A fitted model's guesses (not first-principles results)

Formula  Theory  Interface energy per unit area [J/m2]
Sc2Sb on Si(001)  ML-r2SCAN meta-GGA  0.27